# Machine-learning estimates

Calculations on TlBaF5 (space group C2/c) with ML-DD-RSH-CAM with spin-orbit coupling yield a predicted E_g of 7.94 eV. Calculations on Ce2MnO2Te2 (space group C2/m) with ML-PBEsol+U yield an electronic part of the relative permittivity (ε_el) of 8.00. With ML-DFT-r2SCAN, we obtain for La3CuIn3Ge2 (space group P-62m) a plasma frequency ω_p of 2.76 eV. With ML-DFT-r2SCAN, we obtain for SrAu5As3 (space group Cmcm) a plasma frequency ω_p of 3.01 eV. With ML-r2SCAN+rVV10 with HSE06 band edges, we obtain for Fm-3m Ir(111) on Fm-3m Xe(111) (remark: this method failed a lab check) an E_c − E_F at the interface of 3.87 eV. Calculations on yttrium aluminum silicide (Y2AlSi2) (space group P4/mbm) with ML-DFT-r2SCAN yield a bulk modulus of 90 GPa. With ML-DFT-PBEsol, we obtain for Ni4C4Bi (space group R-3m) a heat of formation of 0.09 eV/atom. Calculations on cesium actinium hafnium sulfide (Cs2Ac2HfS6) (space group C2/m) with ML-DFT-r2SCAN yield a heat of formation of -2.08 eV/atom.